Formula, Space group, Case, Theory, Ionization potential (IP) [eV]
Ru4SeS7, R3, (01-12) surface, ML-r2SCAN+rVV10, 5.1